Machine-learning estimates, not calculations

Si2N2O (Cmc21), In occupying one Si site as a nearest neighbour of Hf substituting for Si by ML-estimated HSE06 -> binding energy (Fermi level at mid-gap) -0.02 eV
4H-SiC, interstitial Co next to interstitial O by estimated HSE06 -> energy released by the reaction Co_i(+1) + O_i(-2) → Co_i–O_i(-1) 1.7 eV
bixbyite In2O3, Cl_O-O_i complex by estimated HSE06 (remark: shallow levels aren't counted) -> thermodynamic +2/+1 level above the valence band 0.43 eV
Cu2O (Pn-3m), Nb_Cu-Mn_i pair by ML-estimated HSE06 (remark: shallow levels aren't counted) -> location of ε(+1/0) above the valence band edge 1.7 eV
monoclinic HfO2, first-neighbour pair formed by N substituting for O and substitutional Sn on the Hf site by estimated HSE06 -> pair binding energy (N_O(+5) + Sn_Hf(0) → N_O–Sn_Hf(+5)) 0.4 eV
wurtzite AlN, nearest-neighbor pair of Sn on the Al site and an As_N substitution by ML-estimated HSE06 (remark: shallow levels aren't counted) -> transition level above valence band (+4/+3) 0.04 eV
C (Fd-3m), Ru atom at an interstitial site [+2], diamond-cubic by ML-HSE06 -> migration barrier 3.81 eV
theta-Al2O3, Zr_Al-H_i complex by ML-HSE06 -> binding energy of the pair in charge state +2 -0.47 eV
zinc-blende AlAs (F-43m), Br on As's site next to C on Al's site by estimated HSE06 -> binding energy (positive if they attract) (Br_As(0) + C_Al(+1) → Br_As–C_Al(+1)) 1.61 eV
β-Si3N4, first-neighbour pair formed by Nb on the Si sublattice and In occupying one Si site by estimated HSE06 (remark: shallow levels aren't counted) -> -1/-2 level relative to the VBM 4.69 eV
NiSi, Ga(Si) diffusing via V(Si), orthorhombic by ML-estimated r2SCAN -> energy barrier for diffusion (excluding formation) 1.69 eV
ZrSiO4 (I41/amd), interstitial S diffusion, zircon-type, charge 0 by ML-estimated r2SCAN -> migration enthalpy 0.48 eV
2H-WS2 (P63/mmc), nearest-neighbor pair of a Ge_W substitution and substitutional Cl on the S sublattice by ML-HSE06 -> binding energy (positive if they attract) (Cl_S(+1) + Ge_W(-2) → Cl_S–Ge_W(-1)) 1.51 eV
silicon, empty Si lattice site and one Mn atom in an interstitial position on neighbouring sites by ML-predicted HSE06 -> binding energy of the +1 complex 2.51 eV
Ge, Au_i(+1), diamond-cubic by estimated r2SCAN -> migration enthalpy 0.18 eV
zinc-blende ZnSe, mobile interstitial Co in charge state +3 by estimated r2SCAN -> migration barrier 0.88 eV
zinc-blende InP (F-43m), Fe on In's site next to O on P's site by ML-HSE06 -> defect-pair binding energy for Fe_In(0) + O_P(+1) → Fe_In–O_P(+1) 0.28 eV
c-BN, Sc on B's site next to interstitial F by estimated HSE06 -> binding energy when E_F lies at the conduction band's bottom 1.05 eV
HfSiO4 (I41/amd), pair made of interstitial nitrogen and interstitial vanadium by estimated HSE06 -> binding energy (positive if they attract) (N_i(-2) + vanadium_i(0) → N_i–vanadium_i(-2)) 1.11 eV
rutile SnO2, nearest-neighbour pair of substitutional Ca on the Sn site and Hf on the Sn sublattice by ML-predicted HSE06 (remark: shallow levels aren't counted) -> transition level above valence band (-1/-2) 1.4 eV
CuAu-I ordered InGaAs2, single Ti atom replacing In paired with P occupying one Ga site at nearest-neighbour distance, an ordered alloy by ML-estimated HSE06 -> charge-neutral pair binding energy 0.17 eV
crystalline InGaZnO4, with Ga and Zn ordered in rows, Na substituting for In paired with the Be-on-Zn substitution at nearest-neighbour distance by ML-estimated HSE06 (remark: shallow levels aren't counted) -> (+1/0) level measured from the valence band maximum 0.37 eV
HfZrO4 (Pc), nearest-neighbour pair of substitutional Si on the O site and substitutional Cd on the Hf site, an ordered alloy by estimated HSE06 (remark: shallow levels aren't counted) -> -2/-4 thermodynamic level (from VBM) 3.88 eV
wurtzite GaN (P63mc), Sr in place of one Ga atom beside C substituting for N by ML-HSE06 -> binding energy for E_F pinned at mid-gap -0.35 eV
hexagonal La2O3 (P-3m1), Zn_La-Cr_i pair by estimated HSE06 (remark: shallow levels aren't counted) -> transition level above valence band (+2/+1) 2.12 eV
anatase TiO2, Mo in interstitial configuration with charge +4 by ML-HSE06 -> long-range migration barrier 1.81 eV
wurtzite ZnO, F_O-Na_i pair by estimated HSE06 -> complex binding energy with E_F at mid-gap -0.53 eV
Sc2O3 (Ia-3), diffusing Ta interstitials in charge state +1, bixbyite by surrogate HSE06 -> migration enthalpy 2.26 eV
monoclinic ZrO2, complex of an oxygen atom occupying a zirconium site and a manganese atom at an interstitial site by estimated HSE06 (remark: shallow levels aren't counted) -> -1/-2 charge-state transition energy above the VBM 3.86 eV
rutile GeO2, Sn occupying one Ge site adjacent to interstitial Be by ML-predicted HSE06 -> binding energy associated with Sn_Ge(0) + Be_i(+2) → Sn_Ge–Be_i(+2) 0.05 eV
wurtzite BeO, C_O-Fe_i complex by estimated HSE06 (remark: shallow levels aren't counted) -> ε(+5/+4) above the valence band maximum 0.69 eV
zinc-blende GaAs, Ga vacancy as a nearest neighbour of Hf on the Ga sublattice by estimated HSE06 (remark: shallow levels aren't counted) -> transition level below conduction band (-1/-2) 0.9 eV